| Formula | Symmetry | System | Functional | Result |
|---|---|---|---|---|
| Zr3B2N2 | P-6m2 | (20-21) surface | ML-r2SCAN | surface energy 2.41 J/m2 |
| nickel gallium silicide (Ni6GaSi) | P4/mmm | - | ML-r2SCAN | plasma frequency 2.85 eV |